# Output of a DFT surrogate for real and hypothetical materials

We ran ML-DFT (r2SCAN) on Sc3Ta2Ru4 (P-6) and found that its second-order elastic constant C11 is 290 GPa.

We ran ML-r2SCAN+rVV10 on CdBi (Fm-3m) and found that its second-order elastic constant C11 is 78 GPa.